Values estimated by a neural network for known or invented materials (not calculations)

orthorhombic Ba₂PdAu₂F₁₁ (space group Cmc2₁) was studied in ML-r²SCAN, where its zero-point vibrational energy equals 41.1 meV per atom.

monoclinic Nd₅V₂O₁₂ (space group C2) was studied in ML-r2SCAN+U, where its zero-point vibrational energy equals 61.6 meV per atom.

Ag2Sb6As2SeO15 (space group P21/c) was studied in ML-r²SCAN, where its zero-point vibrational energy equals 57.6 meV per atom.

orthorhombic Ba₃Mg₂Nb₁₀FeO₂₁ (space group Cmcm) was studied in ML-r2SCAN+U, where its zero-point vibrational energy equals 63.5 meV per atom.